# Estimates from a network trained on simulations for materials that may not exist (not simulated directly)

Task: estimate the ML-r2SCAN meta-GGA result for the (001) surface of ThMg [P4/nmm].
Answer: work function 3.3 eV

Q: What does ML-r2SCAN meta-GGA give for Ca5Ge3 on BP(110)?
A: The energy per unit interface area is 0.9 J m⁻².

Q: What does ML-r2SCAN meta-GGA give for a neutral Fe vacancy in BaFe2As2 [I4/mmm] (Fe-rich)?
A: The formation enthalpy is 0.7 eV.

Q: What does ML-r²SCAN+rVV10 with HSE06 band edges give for the Ti<sub>2</sub>GaC(0001) (P6<sub>3</sub>/mmc)/NdPdBi(110) (F-43m) interface (remark: this method failed a lab check; 4f levels left out)?
A: The electron Schottky barrier is 0.2 eV.

Task: estimate the ML-r²SCAN+rVV10 result for bilayer GeBi<sub>2</sub>Te<sub>4</sub> (remark: this method failed a lab check).
Answer: work of separation W<sub>sep</sub> 0.31 J m⁻²

Task: estimate the ML-HSE06+SOC result for Ge<sub>0.8125</sub>Si<sub>0.1875</sub>/Ge<sub>0.59375</sub>Si<sub>0.40625</sub>, (001) orientation, at the in-plane lattice constant of Si<sub>0.0625</sub>Ge<sub>0.9375</sub> (remark: this method failed a lab check).
Answer: valence band discontinuity ΔE<sub>v</sub> (positive if higher in Si<sub>0.1875</sub>Ge<sub>0.8125</sub>) 0.1 eV

Q: What does ML-r²SCAN+rVV10 give for MgO (100) grown on PbPtO₃ (10-10) [P6₃/mmc] (remark: this method failed a lab check)?
A: The W<sub>sep</sub> is 0.6 J m⁻².

Task: estimate the ML model of a dielectric-dependent hybrid+SOC result for Ca<sub>0.5</sub>Ba<sub>0.5</sub>HfO<sub>3</sub>/AgTaO<sub>3</sub>, (001) orientation, at the in-plane lattice constant of BaZr<sub>0.75</sub>Ti<sub>0.25</sub>O<sub>3</sub> (remark: this method failed a lab check).
Answer: valence band discontinuity ΔE<sub>v</sub> (positive if higher in Ba<sub>0.5</sub>Ca<sub>0.5</sub>HfO<sub>3</sub>) -0.9 eV

Task: estimate the ML-r2SCAN meta-GGA result for a neutral P vacancy (V<sub>P</sub>) in Ge<sub>2</sub>Re<sub>7</sub>P<sub>14</sub> [Amm2] (P-rich conditions).
Answer: formation enthalpy 2.5 eV

Task: estimate the ML-r²SCAN+rVV10 with HSE06 band edges result for Pm-3m BaSnO3(100) on P42/mnm SnO2(101).
Answer: valence band discontinuity ΔE<sub>v</sub> (positive if higher in BaSnO<sub>3</sub>) 0.1 eV

Q: What does ML-r²SCAN+rVV10 give for the (10-12) surface of Cs<sub>2</sub>In [P-3m1]?
A: The work function is 1.9 eV.

Task: estimate the ML-r²SCAN+rVV10 result for the (010) surface of SrPdO3 [P21/c].
Answer: IP 5.2 eV

Q: What does ML-r2SCAN meta-GGA give for Hf<sub>2</sub>CuBeAl<sub>2</sub> [C2/m]?
A: The predicted band gap is 0.0 eV.

Task: estimate the ML-r²SCAN and r²SCAN+rVV10 result for Ge<sub>7</sub>F<sub>16</sub> [Cc].
Answer: static dielectric constant 21

Task: estimate the ML-r2SCAN meta-GGA result for La<sub>7</sub>InAl<sub>7</sub>ZrO<sub>24</sub> [Cm].
Answer: predicted band gap 0.9 eV

Task: estimate the ML-HSE06 hybrid DFT result for a Ge-on-Ta antisite defect (Ge<sub>Ta</sub>) in Ta<sub>2</sub>Ge<sub>3</sub>Se<sub>8</sub> [Pbam] (remark: further charges may be stable).
Answer: (0/+1) defect level above the top of the valence band 0.3 eV

Q: What does ML-r2SCAN meta-GGA give for Sr2NiZn4Ge2 [I4/mmm]?
A: The enthalpy of formation is -0.4 eV per atom.

Q: What does ML-r²SCAN+rVV10 with HSE06 band edges give for the TiTe<sub>2</sub>/monolayer PdSe<sub>2</sub> contact (remark: this method failed a lab check)?
A: The electron Schottky barrier is 1.3 eV.

Q: What does ML-r2SCAN meta-GGA give for the (10-14) surface of Ba<sub>2</sub>Cu<sub>7</sub>P<sub>3</sub>Au<sub>6</sub>S<sub>16</sub> [R32]?
A: The surface energy is 0.4 J m⁻².

Q: What does ML-r²SCAN+U give for LuCuBi5O10 [Ibam]?
A: The enthalpy of formation is -1.6 eV per atom.

Task: estimate the ML-r²SCAN+rVV10 with HSE06 band edges result for Ru(0001) on LaGaO3(120) (orthorhombic perovskite structure).
Answer: electron Schottky barrier 2.5 eV

Q: What does ML-DD-RSH-CAM give for the Li interstitial (Li<sub>i</sub>) in PtS<sub>2</sub> [R-3m] (remark: further charges may be stable)?
A: The (0/+1) defect level above the top of the valence band is 1.7 eV.

Q: What does an ML model of a dielectric-dependent hybrid+SOC give for β-AlGaO<sub>3</sub>/β-Al<sub>0.25</sub>In<sub>0.25</sub>Ga<sub>1.5</sub>O<sub>3</sub>, (−201) orientation, at the in-plane lattice constant of β-ScGaO<sub>3</sub> (remark: this method failed a lab check)?
A: The valence band discontinuity ΔE<sub>v</sub> (positive if higher in β-AlGaO<sub>3</sub>) is -0.3 eV.

Q: What does ML-r²SCAN with HSE06's shift give for amorphous Ti<sub>0.61</sub>Hf<sub>0.2</sub>Sr<sub>0.1</sub>Ta<sub>0.09</sub>O<sub>x</sub> (remark: a learned potential made the glass; this method failed a lab check)?
A: The predicted Tauc gap energy E<sub>T</sub> is 4.2 eV.